Estimated by a model fitted to DFT

Na2HgO2 (001) on top of CdBr2 (0001)
functional: surrogate r2SCAN+rVV10
work of separation: 0.22 J/m²

LaNi2 (111) on top of BaS (100)
functional: surrogate r2SCAN+rVV10
remark: this method failed a lab check: work of separation
work of separation: 0.96 J/m²

CuInSe2 (110) on top of CaBr2 (010)
functional: surrogate r2SCAN+rVV10
work of separation: 0.31 J/m²

Mo2N (100) on top of Ho (10-10)
functional: surrogate r2SCAN+rVV10
work of separation: 3.36 J/m²

P63/mmc Be(0001) on P63/mmc Nb2AlC(0001)
functional: surrogate r2SCAN+rVV10
work of separation: 4.58 J/m²

P63/mmc Hf(10-10) on I4/mmm SrGa4(103)
functional: surrogate r2SCAN+rVV10
work of separation: 2.55 J/m²

Mo-terminated Mo3Si (001)/CuAu (101) interface
functional: surrogate r2SCAN+rVV10
remark: this method has passed no lab check, and failed one on pairs that react
work of separation: 3.17 J/m²

P4/mbm Hf3Si2(111) on Fm-3m KBr(110)
functional: surrogate r2SCAN+rVV10
remark: this method failed a lab check: work of separation
work of separation: 0.6 J/m²

CaMg2N2 (0001) on top of CaAgAs (10-10)
functional: surrogate r2SCAN+rVV10
work of separation: 1.15 J/m²

AlSb (111)A on top of Ge2Sb2Te5 (0001)
functional: surrogate r2SCAN+rVV10
work of separation: 0.49 J/m²

VNi3 (001) on top of SiO2 (001) [P41212]
functional: surrogate r2SCAN+rVV10
remark: this method failed a lab check: work of separation
work of separation: 3.37 J/m²

MoC (10−11)/CoAl (110) interface
functional: surrogate r2SCAN+rVV10
remark: this method has passed no lab check, and failed one on pairs that react
work of separation: 3.7 J/m²

Be (0001) on top of TiB2 (10-12)
functional: surrogate r2SCAN+rVV10
work of separation: 3.03 J/m²

Ba3SiO5 (110) on top of YCuO2 (10-10)
functional: surrogate r2SCAN+rVV10
work of separation: 0.99 J/m²

TaC (100) on top of CuAlSe2 (110)
functional: surrogate r2SCAN+rVV10
remark: this method failed a lab check: work of separation
work of separation: 0.85 J/m²

YAg (110) on top of 4H SiC (11-20)
functional: surrogate r2SCAN+rVV10
remark: this method failed a lab check: work of separation
work of separation: 2.65 J/m²

LaZn (110) on top of Sr (0001)
functional: surrogate r2SCAN+rVV10
work of separation: 1.13 J/m²

ZrTe (10-11) on top of TiTc (110)
functional: surrogate r2SCAN+rVV10
work of separation: 3.05 J/m²

B13C2 (0001) on top of Sr2Nb5O9 (001)
functional: surrogate r2SCAN+rVV10
work of separation: 1.55 J/m²

Cs2PtC2 (10-10) on top of GaP (100)
functional: surrogate r2SCAN+rVV10
work of separation: 0.51 J/m²

Hf3Si2 (100) on top of YbHg (110)
functional: surrogate r2SCAN+rVV10
work of separation: 2.26 J/m²

NbIr3 (111) on top of monoclinic ZrO2 (110)
functional: surrogate r2SCAN+rVV10
remark: this method failed a lab check: work of separation
work of separation: 1.91 J/m²

I4/mmm Ba4Sb2O(001) on Cmc21 Bi2SiO5(100)
functional: surrogate r2SCAN+rVV10
work of separation: 1.46 J/m²

ZrSi2 (021) on top of cubic La2O3 (110)
functional: surrogate r2SCAN+rVV10
remark: this method failed a lab check: work of separation
work of separation: 1.26 J/m²